{"formula": "MgIr2–diamond(001) interface", "xc": "ML-r2SCAN with HSE06 band edges", "remark": "this method failed a lab check", "n-type SBH [eV]": 4.3}
{"formula": "Pt2Sn3–Si(110) interface, with interfacial Bi", "xc": "ML-r2SCAN with HSE06 band edges", "remark": "this method failed a lab check", "n-type SBH [eV]": 0.6}
{"formula": "ZrW2 on AlN(0001)", "xc": "ML-r2SCAN with HSE06 band edges", "remark": "this method failed a lab check", "n-type SBH [eV]": 3.1}
{"formula": "In–diamond(001) interface", "xc": "ML-r2SCAN with HSE06 band edges", "remark": "this method failed a lab check", "n-type SBH [eV]": 4.5}
{"formula": "LaRh2–Ge(001) interface", "xc": "ML-r2SCAN with HSE06 band edges", "remark": "this method failed a lab check", "n-type SBH [eV]": 0.4}
{"formula": "MgEr–GaSb(001) interface", "xc": "ML-r2SCAN with HSE06 band edges", "remark": "this method failed a lab check; 4f levels left out", "n-type SBH [eV]": 0.1}
{"formula": "Ta2Se on c-BN(001)", "xc": "ML-r2SCAN with HSE06 band edges", "remark": "this method failed a lab check", "n-type SBH [eV]": 3.1}
{"formula": "ZrVSi–Si(111) interface", "xc": "ML-r2SCAN with HSE06 band edges", "remark": "this method failed a lab check", "n-type SBH [eV]": 0.4}